Values estimated by a neural network for materials that may not exist:

When 1L-InSe contacted by 1T-TaSe<sub>2</sub> is calculated with ML-r2SCAN+rVV10 with HSE06 band edges (remark: this method failed a lab check), the electron barrier is 0.84 eV.
When 1L-ZrNCl contacted by VN (100) is calculated with ML-r2SCAN+rVV10 with HSE06 band edges (remark: this method failed a lab check), the electron barrier is 0.09 eV.
When monolayer Bi2Se3 on AuIn2(111) is calculated with ML-r2SCAN+rVV10 with HSE06 band edges (remark: this method failed a lab check), the electron barrier is -0.85 eV.
We ran ML-r2SCAN+rVV10 with HSE06 band edges on monolayer WSe2 on NiSi2(110) (remark: this method failed a lab check) and found that its electron barrier is 1.22 eV.